These calculated values have been blurred a little, so none is exact

## BN (F-43m), Mg on B's site next to interstitial H
approximate hybrid DFT (HSE06) results
binding energy of the complex (energy cost of separating the pair) for Mg_B′ + H_i^• → (Mg_B–H_i)^×: 1.81 eV